Within ML-r2SCAN+rVV10, NbSn3 in Cmcm, No. 63 is found to have a states at Fermi level with spin-orbit coupling of 0.43 per eV per atom.